Estimated by a model fitted to DFT

estimated HSE06 run on alpha-Al2O3 (space group R-3c), Na on Al's site next to interstitial Cl (remark: shallow levels aren't counted) finished: -1/-2 level relative to the VBM = 4.21 eV
ML-HSE06 run on 4H-SiC (space group P63mc), nearest-neighbor pair of substitutional gallium on the carbon sublattice and boron replacing a carbon atom (remark: shallow levels aren't counted) finished: +2/+1 thermodynamic level (from VBM) = 0.11 eV
surrogate HSE06 run on beta-Si3N4 (space group P63/m), Ge_Si substitutional defect in the first coordination shell of the Sr-on-Si substitution (remark: shallow levels aren't counted) finished: transition level above valence band (+1/0) = 0.6 eV
ML-predicted HSE06 run on silicon, single Si interstitial next to interstitial Ni (remark: shallow levels aren't counted) finished: +2/0 ionization level above the VBM = 0.49 eV
estimated HSE06 run on zinc-blende GaAs (space group F-43m), Nb in place of one Ga atom next to Se substituting for As (remark: shallow levels aren't counted) finished: transition level above valence band (+2/+1) = 0.16 eV
surrogate HSE06 run on zircon, ZrSiO4, yttrium replacing a zirconium atom beside silver on the zirconium site (remark: shallow levels aren't counted) finished: 0/-1 thermodynamic level (from VBM) = 0.56 eV
surrogate HSE06 run on monoclinic ZrO2 (space group P21/c), Fe occupying one Zr site and Mg occupying one Zr site side by side (remark: shallow levels aren't counted) finished: transition level above valence band (-1/-3) = 1.81 eV
ML-predicted HSE06 run on zinc-blende InP, complex of Cu substituting for In and N replacing a P atom (remark: shallow levels aren't counted) finished: ε(-1/-2) − E_V = 0.49 eV